## cubic BaSe(100) on tetragonal AgTcO<sub>4</sub>(001)
ML-r2SCAN+rVV10 results
remark: this method failed a lab check
work of separation: 0.70 J/m^2

## orthorhombic BaB<sub>2</sub>Se<sub>6</sub>(001) on cubic Si(110)
ML-r2SCAN+rVV10 results
remark: this method failed a lab check
work of separation: 1.01 J/m^2

## cubic LaN(100) on fcc Cu(111), lattice match 2
ML-r2SCAN+rVV10 results
remark: this method failed a lab check
work of separation: 1.57 J/m^2

## I4/mmm La2BiO2(101) on I41/amd ThSiO4(100), fit 2
ML-r2SCAN+rVV10 results
remark: this method failed a lab check
work of separation: 1.06 J/m^2

## I4/mcm Ta2B(211) on Pnma SnS(100)
ML-r2SCAN+rVV10 results
remark: this method failed a lab check
work of separation: 2.02 J/m^2

## trigonal Pr<sub>2</sub>O<sub>2</sub>Se(0001) on hexagonal BN(0001)
ML-r2SCAN+rVV10 results
remark: this method failed a lab check
work of separation: 0.38 J/m^2

## trigonal CaMg<sub>2</sub>As<sub>2</sub>(0001) on hexagonal CaP(10-10)
ML-r2SCAN+rVV10 results
remark: this method failed a lab check
work of separation: 1.15 J/m^2

## orthorhombic Nb<sub>3</sub>B<sub>4</sub>(001) on AlB2-type ThNi<sub>2</sub>(10-11)
ML-r2SCAN+rVV10 results
remark: this method failed a lab check
work of separation: 3.67 J/m^2

## Pm-3m YPd3(110) on I-4 ZnIn2Te4(100)
ML-r2SCAN+rVV10 results
remark: this method failed a lab check
work of separation: 1.82 J/m^2

## fcc Cu(111) on orthorhombic RbO(013)
ML-r2SCAN+rVV10 results
remark: this method failed a lab check
work of separation: 0.50 J/m^2

## face-centered cubic Pd(100) on hexagonal BN(0001)
ML-r2SCAN+rVV10 results
remark: this method failed a lab check
work of separation: 0.67 J/m^2

## cubic LaSb(100) on trigonal BaMg<sub>2</sub>P<sub>2</sub>(0001)
ML-r2SCAN+rVV10 results
remark: this method failed a lab check
work of separation: 0.82 J/m^2

## I4/mmm Ba2ZrO4(001) on Im-3m Fe(100), fit 4
ML-r2SCAN+rVV10 results
remark: this method failed a lab check
work of separation: 1.29 J/m^2

## cubic GaN(110) on CsCl-type VTc(110)
ML-r2SCAN+rVV10 results
remark: this method failed a lab check
work of separation: 3.62 J/m^2

## cubic KCl(100) on cubic Y<sub>2</sub>O<sub>3</sub>(110)
ML-r2SCAN+rVV10 results
remark: this method failed a lab check
work of separation: 0.52 J/m^2

## tetragonal AgInS<sub>2</sub>(110) on tetragonal Ga<sub>2</sub>AsP(100) [zincblende (110)]
ML-r2SCAN+rVV10 results
remark: this method failed a lab check
work of separation: 1.43 J/m^2

## orthorhombic TaNi<sub>3</sub>(010) on cubic CdSe(110)
ML-r2SCAN+rVV10 results
remark: this method failed a lab check
work of separation: 2.19 J/m^2

## rhombohedral Cs<sub>2</sub>O(0001) on tetragonal InGaP<sub>2</sub>(100) [zincblende (110)]
ML-r2SCAN+rVV10 results
remark: this method failed a lab check
work of separation: 0.35 J/m^2

## Pa-3 RuTe2(100) on R-3c GaBO3(10-11)
ML-r2SCAN+rVV10 results
remark: this method failed a lab check
work of separation: 0.56 J/m^2

## yellow TlI(001) on NaCl-type PaAs(100)
ML-r2SCAN+rVV10 results
remark: this method failed a lab check
work of separation: 0.75 J/m^2

## cubic RuTe<sub>2</sub>(100) on orthorhombic RuAs<sub>2</sub>(010)
ML-r2SCAN+rVV10 results
remark: this method failed a lab check
work of separation: 1.40 J/m^2

## orthorhombic PtSi(100) on hexagonal MoSe<sub>2</sub>(0001)
ML-r2SCAN+rVV10 results
remark: this method failed a lab check
work of separation: 0.71 J/m^2

## trigonal MgI<sub>2</sub>(0001) on orthorhombic CdP<sub>2</sub>(100), lattice match 2
ML-r2SCAN+rVV10 results
remark: this method failed a lab check
work of separation: 0.25 J/m^2

## P42/mnm MgTa2O6(100) on R-3m CuAlO2(01-12), fit 2
ML-r2SCAN+rVV10 results
remark: this method failed a lab check
work of separation: 1.17 J/m^2